Estimated by a model fitted to DFT

Calculations on the Cr_i defect and Nb at a site normally held by Hf side by side in monoclinic HfO2 with ML-HSE06 (remark: shallow levels aren't counted) yield a position of the -2/-3 level above the VBM of 5.61 eV. With ML-HSE06, we obtain for oxygen replacing a sulfur atom beside nickel on the molybdenum site in bulk 2H-MoS2 a binding energy (positive if they attract) (Ni_Mo(-2) + O_S(0) → Ni_Mo–O_S(-2)) of 0.23 eV.